ML estimates

When the In0.125Al0.875P/In0.4375Al0.5625As0.1875P0.8125 heterojunction, strained to InP (001) is calculated with ML-HSE06 + spin-orbit coupling (remark: this method failed a lab check), the valence band discontinuity ΔE_v (positive if higher in In0.125Al0.875P) is -0.07 eV.
When the Zn0.375Cd0.625Se/Hg0.5Zn0.3125Cd0.0625Mg0.125S heterojunction, strained to InP (001) is calculated with ML-HSE06 + spin-orbit coupling (remark: this method failed a lab check), the valence band discontinuity ΔE_v (positive if higher in Zn0.375Cd0.625Se) is 0.22 eV.
We ran ML-HSE06 + spin-orbit coupling on the Al0.8125Ga0.1875As0.375Sb0.625/Zn0.25Cd0.125Mg0.625Se heterojunction, strained to InAs (001) (remark: this method failed a lab check) and found that its valence band discontinuity ΔE_v (positive if higher in Al0.8125Ga0.1875As0.375Sb0.625) is 1.57 eV.
We ran ML-HSE06 + spin-orbit coupling on the InAs0.9375P0.0625/AlAs heterojunction, strained to GaAs (001) (remark: this method failed a lab check) and found that its valence band discontinuity ΔE_v (positive if higher in InAs0.9375P0.0625) is 0.86 eV.
We ran ML-HSE06 + spin-orbit coupling on the GaAs0.8125P0.1875/In0.75Ga0.25As0.0625P0.9375 heterojunction, strained to GaAs (001) (remark: this method failed a lab check) and found that its valence band discontinuity ΔE_v (positive if higher in GaAs0.8125P0.1875) is 0.26 eV.
When the Si0.15625Ge0.84375/Si0.96875Ge0.03125 heterojunction, strained to Si0.40625Ge0.59375 (001) is calculated with ML-HSE06 + spin-orbit coupling (remark: this method failed a lab check), the valence band discontinuity ΔE_v (positive if higher in Si0.15625Ge0.84375) is 0.56 eV.
When the Zn0.6875Mg0.3125S0.125Te0.875/InAs0.0625P0.625Sb0.3125 heterojunction, strained to GaSb (001) is calculated with ML-HSE06 + spin-orbit coupling (remark: this method failed a lab check), the valence band discontinuity ΔE_v (positive if higher in Zn0.6875Mg0.3125S0.125Te0.875) is -0.47 eV.
We ran ML-HSE06 + spin-orbit coupling on In0.1875Al0.8125Sb/Al0.875Ga0.125Sb on InAs(110) (remark: this method failed a lab check) and found that its valence band discontinuity ΔE_v (positive if higher in In0.1875Al0.8125Sb) is 0.10 eV.
When the InAs0.1875P0.8125/In0.25Al0.6875Ga0.0625As heterojunction, strained to GaSb (001) is calculated with ML-HSE06 + spin-orbit coupling (remark: this method failed a lab check), the valence band discontinuity ΔE_v (positive if higher in InAs0.1875P0.8125) is -0.10 eV.
We ran ML-HSE06 + spin-orbit coupling on In0.125Ga0.875P/GaAs0.9375Sb0.0625 on Al0.5Ga0.5P(001) (remark: this method failed a lab check) and found that its valence band discontinuity ΔE_v (positive if higher in In0.125Ga0.875P) is -0.78 eV.
When the AlAs0.75Sb0.25/AlP heterojunction, strained to Al0.125Ga0.875P (001) is calculated with ML-HSE06 + spin-orbit coupling (remark: this method failed a lab check), the valence band discontinuity ΔE_v (positive if higher in AlAs0.75Sb0.25) is 1.28 eV.
When the In0.625Ga0.375As/AlAs0.9375Sb0.0625 heterojunction, strained to In0.25Al0.75As (001) is calculated with ML-HSE06 + spin-orbit coupling (remark: this method failed a lab check), the valence band discontinuity ΔE_v (positive if higher in In0.625Ga0.375As) is 0.51 eV.
We ran ML-HSE06 + spin-orbit coupling on GaAs0.6875Sb0.3125/In0.25Al0.75As0.75Sb0.25 on InAs0.875P0.125(001) (remark: this method failed a lab check) and found that its valence band discontinuity ΔE_v (positive if higher in GaAs0.6875Sb0.3125) is 0.46 eV.
We ran ML-HSE06 + spin-orbit coupling on the ZnSe/ZnSe0.5Te0.5 heterojunction, strained to GaAs (001) (remark: this method failed a lab check) and found that its valence band discontinuity ΔE_v (positive if higher in ZnSe) is -0.77 eV.
When the GaAs0.9375Sb0.0625/In0.875Ga0.125As0.5P0.5 heterojunction, strained to AlAs (001) is calculated with ML-HSE06 + spin-orbit coupling (remark: this method failed a lab check), the valence band discontinuity ΔE_v (positive if higher in GaAs0.9375Sb0.0625) is 0.09 eV.
We ran ML-HSE06 + spin-orbit coupling on the In0.125Al0.8125Ga0.0625As/In0.125Ga0.875As0.375P0.625 heterojunction, strained to GaP (001) (remark: this method failed a lab check) and found that its valence band discontinuity ΔE_v (positive if higher in In0.125Al0.8125Ga0.0625As) is -0.08 eV.
When In0.1875Al0.625Ga0.1875As/AlP on AlAs0.9375P0.0625(001) is calculated with ML-HSE06 + spin-orbit coupling (remark: this method failed a lab check), the valence band discontinuity ΔE_v (positive if higher in In0.1875Al0.625Ga0.1875As) is 0.64 eV.
We ran ML-HSE06 + spin-orbit coupling on the In0.625Ga0.375As0.6875P0.3125/InP0.625Sb0.375 heterojunction, strained to CdTe (001) (remark: this method failed a lab check) and found that its valence band discontinuity ΔE_v (positive if higher in In0.625Ga0.375As0.6875P0.3125) is -0.01 eV.
When In0.3125Ga0.6875As0.3125Sb0.6875/GaP0.4375Sb0.5625 on InP(001) is calculated with ML-HSE06 + spin-orbit coupling (remark: this method failed a lab check), the valence band discontinuity ΔE_v (positive if higher in In0.3125Ga0.6875As0.3125Sb0.6875) is 0.36 eV.
We ran ML-HSE06 + spin-orbit coupling on the AlAs0.6875P0.3125/Si0.40625Ge0.53125Sn0.0625 heterojunction, strained to GaAs (001) (remark: this method failed a lab check) and found that its valence band discontinuity ΔE_v (positive if higher in AlAs0.6875P0.3125) is -1.05 eV.
We ran ML-HSE06 + spin-orbit coupling on the In0.1875Al0.8125As0.75P0.25/Zn0.5625Mg0.4375S0.75Te0.25 heterojunction, strained to Ge (110) (remark: this method failed a lab check) and found that its valence band discontinuity ΔE_v (positive if higher in In0.1875Al0.8125As0.75P0.25) is 0.65 eV.
We ran ML-HSE06 + spin-orbit coupling on Si0.65625Ge0.34375/Si0.3125Ge0.6875 on Si0.75Ge0.25(110) (remark: this method failed a lab check) and found that its valence band discontinuity ΔE_v (positive if higher in Si0.65625Ge0.34375) is -0.36 eV.
When In0.625Ga0.375As0.5625Sb0.4375/In0.25Ga0.75As0.75Sb0.25 on In0.0625Al0.9375Sb(001) is calculated with ML-HSE06 + spin-orbit coupling (remark: this method failed a lab check), the valence band discontinuity ΔE_v (positive if higher in In0.625Ga0.375As0.5625Sb0.4375) is -0.10 eV.
We ran ML-HSE06 + spin-orbit coupling on the AlAs0.8125Sb0.1875/Al0.625Ga0.375As0.75Sb0.25 heterojunction, strained to In0.5Ga0.5As (110) (remark: this method failed a lab check) and found that its valence band discontinuity ΔE_v (positive if higher in AlAs0.8125Sb0.1875) is -0.24 eV.
When the In0.5Al0.5As/Zn0.9375Cd0.0625Te heterojunction, strained to InP (110) is calculated with ML-HSE06 + spin-orbit coupling (remark: this method failed a lab check), the valence band discontinuity ΔE_v (positive if higher in In0.5Al0.5As) is -0.38 eV.
We ran ML-HSE06 + spin-orbit coupling on AlP0.375Sb0.625/MgS0.875Te0.125 on InP(001) (remark: this method failed a lab check) and found that its valence band discontinuity ΔE_v (positive if higher in AlP0.375Sb0.625) is 1.75 eV.
When the AlAs0.625Sb0.375/In0.5Ga0.5As0.4375Sb0.5625 heterojunction, strained to InAs (110) is calculated with ML-HSE06 + spin-orbit coupling (remark: this method failed a lab check), the valence band discontinuity ΔE_v (positive if higher in AlAs0.625Sb0.375) is -0.43 eV.
We ran ML-HSE06 + spin-orbit coupling on the Al0.375Ga0.625As0.6875P0.3125/Al0.5625Ga0.4375As heterojunction, strained to GaAs (001) (remark: this method failed a lab check) and found that its valence band discontinuity ΔE_v (positive if higher in Al0.375Ga0.625As0.6875P0.3125) is 0.01 eV.
We ran ML-HSE06 + spin-orbit coupling on the GaAs0.1875P0.8125/AlAs0.6875Sb0.3125 heterojunction, strained to In0.0625Al0.9375P (001) (remark: this method failed a lab check) and found that its valence band discontinuity ΔE_v (positive if higher in GaAs0.1875P0.8125) is -0.57 eV.
When the In0.4375Ga0.5625As0.9375Sb0.0625/In0.375Al0.125Ga0.5As heterojunction, strained to In0.5Al0.5As (001) is calculated with ML-HSE06 + spin-orbit coupling (remark: this method failed a lab check), the valence band discontinuity ΔE_v (positive if higher in In0.4375Ga0.5625As0.9375Sb0.0625) is 0.12 eV.
When In0.3125Al0.6875N/ZnO on ZnO(0001) is calculated with ML-HSE06 + spin-orbit coupling (remark: this method failed a lab check), the valence band discontinuity ΔE_v (positive if higher in In0.3125Al0.6875N) is -0.12 eV.
When the In0.9375Ga0.0625As/MgS heterojunction, strained to InP (110) is calculated with ML-HSE06 + spin-orbit coupling (remark: this method failed a lab check), the valence band discontinuity ΔE_v (positive if higher in In0.9375Ga0.0625As) is 2.39 eV.